CrAgBi7Cl13 (R-3)
functional: ML-DFT (r2SCAN)
CBM effective mass: 2.13 m0

CsScP2Te2S5 (C2, no. 5)
functional: ML-r2SCAN+rVV10
CBM effective mass: 0.78 m0

hafnium niobium copper oxide (Hf2NbCuO7) (C2221, no. 20)
functional: ML-DFT (r2SCAN)
CBM effective mass: 1.69 m0

FrCsRbLuF6 (P-1)
functional: ML-DFT (r2SCAN)
CBM effective mass: 0.48 m0